Si10H10CuN2O4 (space group No. 2) by ML-r²SCAN+rVV10 -> estimated energy band gap 1.5 eV
Y3SBr7 (space group No. 156) by ML-r²SCAN+D4 -> shear modulus G 8 GPa
Ac5Cr5Ag10Se8S12 (space group No. 2) by ML-r²SCAN+rVV10 -> K0 68 GPa
amorphous Al28.2Zn13.6Ti5.2O26.5N26.5 by ML-r²SCAN+rVV10 (remark: a learned potential made the glass) -> mass density (ρ) 3.7 g/cc
Mg5ZnO6 (space group No. 12), Rh_{Mg} by ML-r²SCAN with HSE06 band edges (remark: further charges may be stable) -> (−1/0) thermodynamic transition level above the valence band edge 4.8 eV
MgFeP2O7 (space group No. 2) by ML-DFT-HSE06 -> electronic dielectric constant 2.8
ReSi on c-BN(110) by ML-r²SCAN with HSE06 band edges (remark: this method failed a lab check) -> electron Schottky barrier 3.0 eV
In0.125Al0.875As0.25Sb0.75–In0.375Al0.625As0.5625Sb0.4375 heterointerface grown on InAs(001) by ML-HSE06 + SOC (remark: this method failed a lab check) -> valence band offset of In0.125Al0.875As0.25Sb0.75 with respect to In0.375Al0.625As0.5625Sb0.4375 0.1 eV